Values estimated by a neural network for known or invented materials

compound  symmetry  functional  mean sound speed [km/s]
orthorhombic Ba3 F4 H4 Sr1  Fmm2  ML-r2SCAN  2.6
cubic N32 Zr31  Pm-3m  ML-r2SCAN  5.3